Estimated by a model fitted to DFT

compound  method  remark  interfacial work of separation [J m⁻²]
Au (100) [Fm-3m] grown on Nb3Al2C (100) [P4132]  ML-predicted r²SCAN+rVV10  -  3.35
Ga (010) on TaN (10−10) (tungsten carbide structure)  ML-predicted r²SCAN+rVV10  this method has passed no lab check, and failed one on pairs that react  1.39
Fm-3m KH(110) on I-42d CuInSe2(110)  ML-predicted r²SCAN+rVV10  -  1.14
P4/mbm Nb3Si2(110) on I4/mcm V5Si3(101)  ML-predicted r²SCAN+rVV10  -  4.92
CoSi2 (110) [Fm-3m] grown on MgS (100) [Fm-3m]  ML-predicted r²SCAN+rVV10  this method failed a lab check: work of separation  0.72
R-3m BaSiF6(10-10) on R-3m BaGeF6(10-10)  ML-predicted r²SCAN+rVV10  -  0.96
Al (001) on SrO (001) (rock salt structure)  ML-predicted r²SCAN+rVV10  this method failed a lab check: a work of adhesion's change between two substrates  0.98
PtSn2 (111) [Fm-3m] grown on CoS2 (100) [Pa-3]  ML-predicted r²SCAN+rVV10  -  0.86
FeAl6 (100) [Cmcm] grown on NiGe (001) [Pnma]  ML-predicted r²SCAN+rVV10  -  2.64
LaZn5 (11-21) [P6/mmm] grown on TiRu (100) [Pm-3m]  ML-predicted r²SCAN+rVV10  -  3.86
BeS (110) [F-43m] grown on ZnPtF6 (01-12) [R-3]  ML-predicted r²SCAN+rVV10  -  0.74
Fm-3m Ac(110) on Cc Ga2Se3(010)  ML-predicted r²SCAN+rVV10  this method failed a lab check: work of separation  2.49
P63mc CdBr2(0001) on R-3m RbHoO2(0001)  ML-predicted r²SCAN+rVV10  -  0.23
Ta2Si (101) [I4/mcm] grown on Ge3N4 (10-10) [P31c]  ML-predicted r²SCAN+rVV10  this method failed a lab check: work of separation  4.14
Pm-3m CuAu3(111) on P-3m1 PtSe2(0001)  ML-predicted r²SCAN+rVV10  -  0.95
Y4C5 (010) [Pbam] grown on NiSi2 (111) [Fm-3m]  ML-predicted r²SCAN+rVV10  -  3.19